Machine-learning estimates, not calculations

monoclinic HfO₂, Sc at the Hf position neighboring Mn at the Hf position | ML-estimated HSE06 | binding energy (positive if they attract) (Mn_Hf(0) + Sc_Hf(-1) → Mn_Hf–Sc_Hf(-1)): 0.1 eV